Machine-learning estimates for known or invented materials

[ML-r2SCAN+D3] a-Ge10Te90 (remark: a learned potential made the glass): estimated band gap excluding tail states = 0.88 eV
[ML-r2SCAN meta-GGA] amorphous Y45Al40Si8Ti7 oxide (remark: a learned potential made the glass): estimated band gap including tail states = 3.63 eV
[ML-HSE06 hybrid DFT] a-Ge23Sb12As65 (remark: a learned potential made the glass): estimated band gap excluding tail states = 1.54 eV
[ML-HSE06 hybrid DFT] amorphous 74.2MgO–10.7Ga2O3–7.5Ta2O5–7.5Al2O3 (mol%) (remark: a learned potential made the glass): estimated band gap including tail states = 4.73 eV
[ML-HSE06 hybrid DFT] amorphous Ge71Y26Sr3 oxide (remark: a learned potential made the glass): estimated band gap including tail states = 4.75 eV
[ML-r2SCAN+D3] amorphous Ge12Si8Se80 (remark: a learned potential made the glass): estimated band gap excluding tail states = 1.80 eV
[ML-r2SCAN meta-GGA] amorphous Si70Y24Mg6 oxide (remark: a learned potential made the glass): estimated band gap including tail states = 4.71 eV
[ML-HSE06 hybrid DFT] amorphous 63.5Al2O3–26.1SiO2–10.4Sc2O3 (mol%) (remark: a learned potential made the glass): estimated band gap including tail states = 5.47 eV
[ML-r2SCAN+D3] amorphous Ge42S33Te25 (remark: a learned potential made the glass): estimated band gap excluding tail states = 1.34 eV
[ML-HSE06 hybrid DFT] a-As45Si18Se19S18 (remark: a learned potential made the glass): estimated band gap excluding tail states = 2.26 eV
[ML-r2SCAN+D3] a-Se17Ga6Te77 (remark: a learned potential made the glass): estimated band gap excluding tail states = 0.88 eV
[ML-r2SCAN+D3] a-Sb18Ge11Si6Te65 (remark: a learned potential made the glass): estimated band gap excluding tail states = 1.00 eV